Estimates from a network trained on simulations (not first-principles results).

According to ML-DFT-r2SCAN, the (0001) surface of trigonal K2Hf9N12 (P31m) has a surface formation energy of 0.36 J/m².

At the ML-r2SCAN+rVV10 level, the (3-2-12) surface of trigonal ordered BiTe0.5Se2.5 (P-3) shows an ionization potential of 5.37 eV.

According to ML-DFT-r2SCAN, monoclinic InB3N4 (P21/m) (temperature: 300) has a r2SCAN-BTE orientationally averaged lattice thermal conductivity at room temperature in the isotopically pure limit of 28.1 W/(m·K).

At the ML-DFT-r2SCAN level, amorphous Bi47Pb42Ta11 oxide (remark: a learned potential made the glass) shows a static relative permittivity of 22.5.